Pm-3m Ca3SnO(110) on P21/c Sr2B2O5(001)
functional: ML-r²SCAN+rVV10 with HSE06 band edges
hole barrier from Ca3SnO into Sr2B2O5: 5.49 eV